Task: estimate the ML-r²SCAN+rVV10 result for Ta2In4Sn2WO16 (Cm).
Answer: elastic modulus (E) 162 GPa